# Predictions of a model fitted to DFT for materials that may not exist (not calculations)

Formula; Symmetry; Functional; Result
Sr2Co5B4; Fmmm; ML-r2SCAN; constant-volume specific heat capacity at 298 K 0.43 J/(g K)
Ta2PdSe2S4; #12; ML-r²SCAN+rVV10; reflectance at 650 nm 33 %
Sr2FeF8; C2/m; ML-r²SCAN+U; effective mass of holes in the c direction 4 m_e
MoFeCrIr; #47; ML-r2SCAN; absorption cross section per unit volume of a small sphere in water from 700 to 1350 nm 2.9 μm²/μm³